Approximate values from a learned model for materials that may not exist:

Within an ML model of a dielectric-dependent hybrid+SOC, a β-In₀.₂₅Ga₁.₇₅O₃/β-AlIn₀.₅Ga₀.₅O₃ heterostructure, (2̄01) orientation, at the in-plane lattice constant of β-Al₁.₅Ga₀.₅O₃ (remark: this method failed a lab check) is found to have a ΔE_c (β-AlIn₀.₅Ga₀.₅O₃ relative to β-In₀.₂₅Ga₁.₇₅O₃) of 0.3 eV. a-Zr₂₃La₈.₁Bi₄.₂O₆₄.₆ was studied in ML-r2SCAN+rVV10 (remark: a learned potential made the glass), where its Young's modulus equals 108 GPa.